Surrogate-model predictions

Task: estimate the ML-predicted HSE06 result for a complex of a single C atom replacing Zr and one La atom in place of a host Zr atom at nearest-neighbour separation in monoclinic ZrO2 (remark: shallow levels aren't counted).
Answer: +2/+1 level relative to the VBM 0.51 eV

Task: estimate the surrogate HSE06 result for the nearest-neighbour configuration of the C-on-Hf substitution and Ta on the Hf sublattice in Hf0.5Zr0.5O2 in hafnia's polar orthorhombic form, with Hf and Zr in alternate (001) planes (remark: shallow levels aren't counted).
Answer: transition level above valence band (+3/+2) 0.6 eV

Q: What does estimated HSE06 give for a single Sc atom replacing Si as a nearest neighbour of one Ti atom in place of a host Si atom in beta-Si3N4 (remark: shallow levels aren't counted)?
A: The transition level above valence band (-2/-3) is 5.77 eV.

Q: What does ML-estimated HSE06 give for the Se_As-K_i complex in zinc-blende GaAs (remark: shallow levels aren't counted)?
A: The position of the +2/0 level above the VBM is 1.21 eV.